Neural-network predictions for real and hypothetical materials.

Calculations on Mg2ZnGe3 (P1) with ML-r2SCAN yield an unscreened plasma frequency of 3.14 eV.

Calculations on Ag2CdSiO3S (Cm, monoclinic) with ML-HSEsol yield an estimated electronic band gap of 1.68 eV.

With ML-HSE06+SOC, we obtain for the Ga0.1875In0.8125P–GaSb0.875P0.125 heterointerface on a (001) In0.125Al0.875Sb substrate (remark: this method failed a lab check) a valence band offset (In0.8125Ga0.1875P relative to GaP0.125Sb0.875) of -0.64 eV.

With ML-r2SCANh, we obtain for ZnHf(SO4)3 (R3c, rhombohedral) an estimated electronic band gap of 6.39 eV.